Surrogate-model predictions

| Compound | Theory | Remark | Result |
|---|---|---|---|
| Sr(111) on B-ended ScB2(0001) (aluminium diboride structure) | ML-estimated r²SCAN+rVV10 | this method has passed no lab check, and failed one on pairs that react | work of separation (WoS) 3.15 J/m² |
| Fd-3m Bi2Ir2O7(110) on Imm2 Cu2GeTe3(010) | ML-estimated r²SCAN+rVV10 | - | work of interfacial separation 0.98 J/m² |
| BaO(100) (Fm-3m) grown on Na2PtO2(011) (Immm) | ML-estimated r²SCAN+rVV10 | - | work of interfacial separation 0.54 J/m² |
| Ta3B2(110) (P4/mbm) grown on Mo3B2(110) (P4/mbm) | ML-estimated r²SCAN+rVV10 | - | work of interfacial separation 7.66 J/m² |
| Cu3Au(111) (Pm-3m) grown on Ga4GeO8(20-1) (C2/m) | ML-estimated r²SCAN+rVV10 | this method failed a lab check: work of separation | work of interfacial separation 0.68 J/m² |
| YPtSb(100) (F-43m) grown on Ca3PN(100) (Pm-3m) | ML-estimated r²SCAN+rVV10 | - | work of interfacial separation 1.48 J/m² |
| ZrMo2(110) (Fd-3m) grown on ScB12(100) (Fm-3m) | ML-estimated r²SCAN+rVV10 | - | work of interfacial separation 5.11 J/m² |
| Ce(001) on Al2O3(01−12) (corundum structure) | ML-estimated r²SCAN+rVV10 | this method failed a lab check: a work of adhesion's change between two substrates | work of separation (WoS) 1.77 J/m² |
| P63/mmc Cr2AlC(0001) on P4/mmm FePt(101) | ML-estimated r²SCAN+rVV10 | - | work of interfacial separation 5.15 J/m² |
| TiH2(112) (I4/mmm) grown on RbPrSe2(0001) (R-3m) | ML-estimated r²SCAN+rVV10 | this method failed a lab check: work of separation | work of interfacial separation 0.33 J/m² |
| Cu3Sn(001) (Pmmn) grown on Sb2Te(0001) (P-3m1) | ML-estimated r²SCAN+rVV10 | - | work of interfacial separation 0.68 J/m² |
| Sr2GeSe4(100) (Ama2) grown on ScTaO4(110) (P2/c) | ML-estimated r²SCAN+rVV10 | - | work of interfacial separation 0.75 J/m² |
| ScS(100) (Fm-3m) grown on HfZrO4(001) (P21) [ferroelectric hafnia (100)] | ML-estimated r²SCAN+rVV10 | this method failed a lab check: work of separation | work of interfacial separation 1.92 J/m² |
| LaSe(100) (Fm-3m) grown on NiS(11-20) (R3m) | ML-estimated r²SCAN+rVV10 | - | work of interfacial separation 1.97 J/m² |
| Zr5Si3(10-10) (P63/mcm) grown on MgAl2O4(110) (Fd-3m) | ML-estimated r²SCAN+rVV10 | this method failed a lab check: work of separation | work of interfacial separation 2.08 J/m² |
| Ta2Se(001) (P4/nmm) grown on Ca4As2O(001) (I4/mmm) | ML-estimated r²SCAN+rVV10 | this method failed a lab check: work of separation | work of interfacial separation 0.52 J/m² |